Approximate values from a learned model for materials that may not exist:

| Crystal | Method | Remark | Interface separation energy [J m-2] |
|---|---|---|---|
| film of Bi$_{2}$O$_{2}$Se (101) on KAuO$_{2}$ (011) | ML-r²SCAN+rVV10 | this method failed a lab check | 0.46 |
| film of Bi$_{2}$TeO$_{6}$ (111) on YBO$_{3}$ (100) | ML-r²SCAN+rVV10 | this method failed a lab check | 1.73 |
| P63/mmc CuScO2(11-20) on C2/c Li3TaO4(001) | ML-r²SCAN+rVV10 | this method failed a lab check | 1.47 |
| film of La$_{2}$Zr$_{2}$O$_{7}$ (110) on TiC (100), coincidence cell 2 | ML-r²SCAN+rVV10 | this method failed a lab check | 0.89 |
| film of AgInS$_{2}$ (101) on TaN (11$\bar{2}$0) [P$\bar{6}$m2] | ML-r²SCAN+rVV10 | this method failed a lab check | 2.48 |
| film of TiSb$_{2}$ (101) on K$_{2}$PdCl$_{4}$ (201) | ML-r²SCAN+rVV10 | this method failed a lab check | 0.68 |
| R32 Ga7Te10(01-12) on F-43m GaAs(111)A, fit 3 | ML-r²SCAN+rVV10 | this method failed a lab check | 0.77 |
| film of Pd$_{3}$S (001) on Sc$_{2}$Si$_{2}$O$_{7}$ (110) | ML-r²SCAN+rVV10 | this method failed a lab check | 0.84 |